Surrogate-model predictions

compound; system; functional; energy barrier for diffusion (excluding formation) [eV]
SiC; +3 state of Bi_Si bound to a nearest-neighbour Si vacancy, 4H; surrogate HSE06; 6.42